{"compound": "titanium pyroarsenate (TiAs2O7)", "space_group": "P2_1/c, No. 14", "method": "ML-DFT-r2SCAN", "electron effective mass m* [m_e]": 2.8}
{"compound": "SrLa2NiMo3O15", "space_group": "P-1", "method": "ML-r²SCAN+U", "electron effective mass m* [m_e]": 16.1}